* non-crystalline SiO2-Al2O3-Ta2O5 (molar ratio 66.7:22:11.3): ML-r²SCAN (remark: a learned potential made the glass) ΔEf -2.96 eV/atom
* non-crystalline TiO2-Sc2O3-SiO2 (molar ratio 49.7:24.2:26.1): ML-r²SCAN (remark: a learned potential made the glass) ΔEf -3.19 eV/atom
* non-crystalline Si0.91Mg0.09O1.12N0.53: ML-r²SCAN (remark: a learned potential made the glass) ΔEf -2.22 eV/atom
* amorphous Ga35Al33Si32 oxide: ML-r²SCAN (remark: a learned potential made the glass) ΔEf -2.76 eV/atom